Learned estimates of DFT results for real and hypothetical materials:

1. BaCr2SnS5 (P21/c): ML-r2SCAN meta-GGA electronic permittivity 7.94
2. Ag3Sc(PO4)2 (C2/m): ML-r2SCAN meta-GGA electronic permittivity 3.74
3. BaCa2O3 (P21/m): ML-r2SCAN meta-GGA electronic permittivity by r2SCAN 3.76
4. CuCdBr4·4H2O (P-1): ML-HSE06 hybrid DFT electronic permittivity 3.15